# Values estimated by a neural network for materials that may not exist

ML-r2SCAN+D4 run on HfAl2 (P-3m1) finished: bulk modulus K = 117 GPa